Machine-learning estimates, not calculations

diamond, first-neighbour pair formed by substitutional As on the C site and one Sr atom in place of a host C atom by ML-HSE06 -> binding energy (positive if they attract) (Fermi level at the valence band's top) -0.12 eV